Estimates for ideal, clean interfaces

ML-predicted r2SCAN+rVV10 gives P63/mmc Mg(0001) on I-42m Cu2WS4(001) (remark: this method failed a lab check: work of separation) a work of separation of 0.5 J/m².

ML-predicted r2SCAN+rVV10 predicts that NaCl-type ThGe(100)/cubic SrZrO3(100) (remark: this method failed a lab check: work of separation) has a work of separation of 2.1 J/m².

ML-predicted r2SCAN+rVV10 predicts that orthorhombic IrGe(001)/β-Ta2N(10-10) has a work of separation of 3.8 J/m².

ML-predicted r2SCAN+rVV10 predicts that monoclinic Ta2Te3(20-1)/cubic MgS(100) (remark: this method failed a lab check: work of separation) has a work of separation of 0.3 J/m².